Rough figures, taken from calculations and perturbed at random.

Within the approximate r²SCAN+rVV10 with HSE06 band edges approximation, the electron barrier from Bi2Se3 into GaSe for GaSe on Bi2Se3 takes the value about 2.2 eV.
Approximate r²SCAN puts the migration barrier Em in the [1 0 1] direction for vacancy-assisted diffusion of substitutional Sn on Ti sites in C54 titanium disilicide at about 4.12 eV.
The approximate r²SCAN prediction for the upper limit of the migration energy for three-dimensional diffusion of migration of the Zn interstitial in hexagonal lanthanum oxide (+2 charge state) (remark: The lowest form's or the saddle's largest moves, in the smaller cell and then in HSE06, add up to over 0.8 Å, so HSE06's value is less sure) is about 1.6 eV.
Turning to the GaP/Si(001) interface, the approximate HSE hole barrier from GaP into Si amounts to -0.9 eV.
For the Al_Si defect coordinated to 2 Ti and 3 Si at site 3 in plane 1 of Si/a-Ti0.50Si0.50 junction sample 10, approximate r²SCAN (VASP, relaxed) gives the E_seg (bulk → site) as -1.1 eV.
Our approximate r²SCAN estimate of the lowest energy found relative to the nearest-neighbour configuration for defects 5.37 Å apart in charge state -4 for a Ca–vacancy defect pair (Ca_La–V_La) in rhombohedral lanthanum aluminate (remark: Ca_La–v_La(-4) may not be converged) is about 0.21 eV.
The approximate r²SCAN value of the impurity energy at the interface relative to the Ge interior for interstitial sodium at the interface of germanium grown on (110)-oriented silicon (1.59×10¹⁴ cm⁻²) is about 0.02 eV.
We report the approximate HSE metastable (0/-) defect level below the bottom of the conduction band for a Sn–vacancy defect pair (Sn_Ga–V_Zn) in IGZO (InGaZnO4) (P2/m, No. 10, ordered arrangement of the alloy atoms) as about 2.14 eV.
